Estimates, from a fitted model

compound | ML-estimated melting point [K]
GeLi₂Nb = 1400
AlInMnTe₄ = 1100
Br₆GdRb₃ [Fm3̄m, no. 225] = 990
Cu₂HgO₄Si = 1200
TbP2 = 1800
erbium hafnate = 2600
Al₂In₇La₃ = 1300
Ir₂PrYb₃ = 1400
Y₁.₉₆S₀.₀₄C₂.₅₆₆ = 2100
Al₇Ta₅Zr₆ [P6₃/mmc, no. 194] = 2000
BaH3Br5 = 470
Au₆Si₅ = 900
Hf₂In = 2100
Br₅Cs₂La = 990
F₃HILi = 410
Rb3Ga3Cu2Cl16 = 570
GeH₃I = 280
Fe₂S₂Te = 1200
ScZn₃ = 1300
NiO₆P₂ = 1300
Br₇IK₃La = 770
CsF₀.₂₅Cl₀.₇₅ = 880
SeTa₆ = 2400
Ni₅₀Ti₃₅Zr₁₅ = 1500